Task: estimate the ML-r2SCAN result for LaMgNi12SnP5 in P-42m.
Answer: predicted bandgap energy 0.00 eV

Task: estimate the ML-r2SCAN with HSE06 band edges result for Ca5Au3 on 6H-SiC(000-1) (remark: this method failed a lab check).
Answer: φ$_{Bn}$ 2.01 eV

Q: What does ML-r2SCAN+U and HSE06 give for B₆Ba₂CuO₁₂ in R3̄, rhombohedral?
A: The static k value is 6.8.

Task: estimate the ML-r2SCAN result for amorphous SiO$_{2}$/HfO$_{2}$ with a mixed-oxide dipole layer (75% Te, 25% Nd) (remark: a learned potential made the glass; this method failed a lab check; the HfO2 is largely crystalline).
Answer: ΔV$_{T}$ -0.715 V